Estimated by a model fitted to DFT

P63/mmc ZrNi3(10-10) on Fm-3m Co(110) by ML-predicted r2SCAN+rVV10 → work of interfacial separation 4.2 J m⁻²
YIr2(100)/Pd3Sn(100) by ML-predicted r2SCAN+rVV10 → work of interfacial separation 3.4 J m⁻²
CoSi2(111)/AgAlS2(110) by ML-predicted r2SCAN+rVV10 (remark: this method failed a lab check: work of separation) → work of interfacial separation 1.1 J m⁻²
ZrH2(101)/CuAl2(110) by ML-predicted r2SCAN+rVV10 → work of interfacial separation 2 J m⁻²
In(101) deposited on Bi2O3(−101) (bismite structure) by ML-predicted r2SCAN+rVV10 (remark: this method failed a lab check: a work of adhesion's change between two substrates) → work of separation (WoS) 0.6 J m⁻²
Cmcm ZrSi2(010) on I-42m NiSi3P4(100) by ML-predicted r2SCAN+rVV10 (remark: this method failed a lab check: work of separation) → work of interfacial separation 2.5 J m⁻²
SrRuO3(010)/CoGa(110) by ML-predicted r2SCAN+rVV10 → work of interfacial separation 2.4 J m⁻²
Nb(110)/MnPt(101) by ML-predicted r2SCAN+rVV10 → work of interfacial separation 4.1 J m⁻²
FeSn(0001)/Ca3WO6(001) by ML-predicted r2SCAN+rVV10 (remark: this method failed a lab check: work of separation) → work of interfacial separation 1.1 J m⁻²
Y2BiO2(103)/RbErO2(10-14) by ML-predicted r2SCAN+rVV10 (remark: this method failed a lab check: work of separation) → work of interfacial separation 0.9 J m⁻²
YB12(110)/LaPt2(110) by ML-predicted r2SCAN+rVV10 → work of interfacial separation 3.4 J m⁻²
Fd-3m LaRh2(110) on P21/m HfSe3(001) by ML-predicted r2SCAN+rVV10 (remark: this method failed a lab check: work of separation) → work of interfacial separation 2 J m⁻²
Fe3Al2Si4(010)/hexagonal La(0001) by ML-predicted r2SCAN+rVV10 → work of interfacial separation 2.9 J m⁻²
HfO2(001) [Pbca]/BiGaO3(100) by ML-predicted r2SCAN+rVV10 → work of interfacial separation 1.8 J m⁻²
ScSb(100)/MgSe2(100) by ML-predicted r2SCAN+rVV10 (remark: this method failed a lab check: work of separation) → work of interfacial separation 0.5 J m⁻²
V2AlC(0001)/PtAl(110) by ML-predicted r2SCAN+rVV10 → work of interfacial separation 4.1 J m⁻²